These calculated values have been blurred a little, so none is exact

approximate DFT-HSE06 run on HfO2 (space group Pca21), H(i)-Ti(Hf) associate (remark: the host may rearrange around Ti_Hf(+2)) finished: binding energy (positive if they attract) (Fermi level at the host's own trapped hole's level) = 0.19 eV
approximate DFT-HSE06 run on wurtzite AlN (space group P63mc), Zr on Al's site next to a vacancy of N finished: transition level above valence band (+2/+1) = 2.96 eV
approximate DFT-HSE06 run on cubic BN, H(i)-Be(B) associate finished: binding energy (positive if they attract) (Be_B(-1) + H_i(-1) → Be_B–H_i(-2)) = -0.48 eV
approximate DFT-HSE06 run on monoclinic ZrO2, H(i)-N(O) associate (remark: N_O–H_i(+6) may not be converged; N_O–H_i(+5) may not be converged) finished: transition level above valence band (+6/+5) = 0.6 eV
approximate DFT-HSE06 run on β-Si3N4 (space group P63/m), B(Si)-Al(Si) associate finished: binding energy (positive if they attract) (Al_Si(0) + B_Si(0) → Al_Si–B_Si(0)) = 0.76 eV
approximate DFT-HSE06 run on 4H-SiC, S(C)-As(Si) associate finished: transition level above valence band (+3/+2) = 1.24 eV
approximate DFT-HSE06 run on diamond cubic Si (space group Fd-3m), Ag on Si's site next to interstitial H (remark: at or just beyond a band edge in HSE06) finished: transition level above valence band (+2/+1) = 0.19 eV
approximate DFT-r2SCAN run on GaN (space group P63mc), Ag migration by the interstitial mechanism, wurtzite, charge +1 finished: migration barrier (within the (0 0 1) plane) = 0.29 eV
approximate DFT-HSE06 run on alpha-quartz SiO2 (space group P3221), V(Si)-Zr(Si) associate (remark: Zr_Si–v_Si can rearrange into a lower defect) finished: binding energy (positive if they attract) (Zr_Si(0) + v_Si(0) → Zr_Si–v_Si(0)) = 2.4 eV
approximate DFT-HSE06 run on corundum (Al2O3), V(O)-C(O) associate finished: binding energy (positive if they attract) (C_O(-1) + v_O(+1) → C_O–v_O(0)) = 1.55 eV
approximate DFT-HSE06 run on ordered Hf0.5Zr0.5O2 (space group Pc), O(i)-F(O) associate, modeled as an ordered alloy (remark: the host may rearrange around F_O–O_i(0)) finished: binding energy (positive if they attract) (between neutral defects) = 2.78 eV